Surrogate-model predictions

estimated r2SCAN+rVV10 predicts that RuAl (100) [Pm-3m] on YGe (001) [Cmcm] has a work of separation of 4.2 J/m².
estimated r2SCAN+rVV10 predicts that BaB2Se6 (001) [Cmce] on BaTiO3 (11-20) [R3m] has a work of separation of 0.5 J/m².